Task: estimate the ML-r2SCAN+rVV10 and r2SCAN result for Ca3CdTe4 (R3m).
Answer: highest polar LO phonon frequency 243 1/cm

Q: What does ML-r2SCAN+rVV10 and r2SCAN give for HfMg6S8 (Fm-3m)?
A: The highest polar LO phonon frequency is 381 1/cm.

Task: estimate the ML-r2SCAN and HSE06 result for Bi2F16LiPd2Tc (P-1).
Answer: highest polar LO phonon frequency 644 1/cm

Task: estimate the ML-r2SCAN+rVV10 and r2SCAN result for Se3Si2P4 (C2/c).
Answer: highest polar LO phonon frequency 558 1/cm

Q: What does ML-r2SCAN+rVV10 and r2SCAN give for SnSr2Te3 (Immm)?
A: The highest polar LO phonon frequency is 161 1/cm.

Q: What does ML-r2SCAN+rVV10 and r2SCAN give for Na8Sb4Sn (Fd-3m)?
A: The highest polar LO phonon frequency is 196 1/cm.

Task: estimate the ML-r2SCAN+U and HSE06 result for Ba2CrO7Si2 (P-421m).
Answer: highest polar LO phonon frequency 1067 1/cm

Q: What does ML-r2SCAN and r2SCAN+rVV10 give for Li2AgVS4 (P-42m)?
A: The highest polar LO phonon frequency is 492 1/cm.